Machine-learning estimates for known or invented materials

[ML-r2SCAN] tetragonal Hf2Pt9Sn (space group #123): interband ε2 at 1.25 eV = 29.1